Learned estimates of DFT results for known or invented materials (not simulated directly):

the La-Y-In compound La15YIn4 (space group I222) was studied in ML-r2SCAN meta-GGA, where its speed of sound (transverse waves) equals 1.64 km/s.

Ibam Ba2ZnSb2(010) on an Ia-3d Gd3Ga5O12(110) substrate was studied in ML-r2SCAN+rVV10 with HSE06 band edges (remark: 4f levels left out), where its conduction band lineup (film measured from the substrate) equals -0.89 eV.

Within ML-r2SCAN+U, MnNa2O6Te (space group P2_1/c) is found to have a theoretical density of 5.10 g/cc.

The (10-10) facet of silver scandium oxide AgScO2 (space group P6_3/mmc) (from the bulk band edges) was studied in ML-r2SCAN meta-GGA, where its EA equals 3.09 eV.